Within an ML model of the study of a defect (r2SCAN, against HSE06's band edges, with one trapped carrier's self-interaction removed), a carbon dopant on an oxygen site (C_{O}) in Ba₃HfO₅ (space group P4/nmm) (remark: further charges may be stable) is found to have a ΔEf of the defect at midgap under optimal growth conditions for its formation of 2.91 eV.

Within ML-r2SCAN with HSE06 band edges, a hydrogen interstitial (Hᵢ) in HgZn₂Se₂S (space group Cmc2₁) (growth conditions giving the lowest defect formation energy) (remark: further charges may be stable) is found to have an E_form (EF at midgap) of 1.25 eV.

A hydrogen interstitial (Hᵢ) in Sr₃NdF₉ (space group P4mm) (growth conditions giving the lowest defect formation energy) was studied in ML-r2SCAN with HSE06 band edges (remark: further charges may be stable), where its E_form (EF at midgap) equals 1.32 eV.

Within ML-r2SCAN with HSE06 band edges, Br on S's site in CuBS2 (space group I-42d) (in the growth that favours it most) (remark: further charges may be stable) is found to have an E_form (EF at midgap) of 2.50 eV.